Estimates, from a fitted model

Columns: ML-estimated Debye temperature [K]; ML-estimated bulk modulus [GPa]; ML-estimated highest optical phonon frequency [wavenumbers]; ML-estimated formation enthalpy [eV/atom]; ML-estimated thermal conductivity κ [W m⁻¹ K⁻¹]
LaAl<sub>4</sub>Au<sub>2</sub> = 322 100 338 -0.63 26
La<sub>8</sub>Ce<sub>6</sub>Al<sub>2</sub>O<sub>27</sub> = 413 140 682 -3.75 3.5
Ba<sub>0.21</sub>K<sub>0.79</sub>SbO<sub>3</sub> = 452 110 776 -2.01 2.8
Si2NbPt2 = 277 210 485 -0.68 13
Ag2CaS2 = 250 63 269 -1.03 1.1
Na2Tb2Mg4Al2Sb7 = 233 40 305 -0.61 1.7
Sr2CuTe0.24W0.76O6 = 372 140 848 -2.44 2.3
HoSn2Pt = 223 100 193 -0.89 18
Hf<sub>2</sub>Co<sub>0.37</sub>Fe<sub>0.63</sub> = 224 120 219 -0.26 7.5
LaCo2 = 212 100 228 -0.10 11
Ho<sub>2</sub>O<sub>7</sub>Pb<sub>2</sub> = 373 170 676 -2.34 1.6
Sr<sub>2</sub>Zn<sub>2</sub>NiP<sub>2</sub>O<sub>2</sub> = 295 73 529 -1.54 2.8
NdSi3Pd = 383 110 379 -0.73 21
CaNiMo<sub>3</sub>O<sub>8</sub> = 472 160 783 -2.15 4.9
cubic SnW<sub>3</sub> (Pm-3n, #223) = 350 260 235 0.18 30
RbAuI<sub>4</sub> = 97.8 12 192 -0.63 0.44
ZrH7BrN4F5 = 257 15 3068 -1.19 1.2
Tl2IrGe3O9 = 285 63 900 -1.47 2.0
MgSnAs<sub>2</sub> = 265 54 300 -0.37 5.6
PdIr<sub>3</sub> = 381 300 210 0.03 120
Hf<sub>0.84</sub>Ta<sub>0.16</sub> = 199 110 150 -0.03 18
Sr<sub>6</sub>Ru<sub>2</sub>O<sub>11</sub> = 381 110 712 -2.48 2.5
SrPPt = 259 100 341 -1.17 11
LuMg2Fe2 = 285 67 307 -0.05 12
SrCu<sub>3</sub>N = 300 90 474 -0.18 9
ScP2C2 = 407 61 1440 -0.25 21
ErClPb = 161 47 204 -1.38 12
EuInMg = 217 36 194 -0.45 2.0
Ba2In3(AsO)2 = 219 58 403 -1.45 2.2
Gd<sub>3</sub>Au = 159 50 125 -0.51 3.9
chlorine(V) fluoride (ClF<sub>5</sub>) = 184 8 879 -0.71 1.1
Tl2Cu2PbS4 = 168 38 327 -0.30 0.69